ML estimates for materials that may not exist (not first-principles results):

ML-r2SCAN+rVV10 and r2SCAN predicts that C14H8AgN3O3 (P-1) has a hole Fröhlich coupling constant of 4.5.
ML-r2SCAN+rVV10 predicts that hexagonal Ru(10-11) on tetragonal Ir3Si(101) has a shortest nearest-neighbour distance across the interface of 2.44 Å.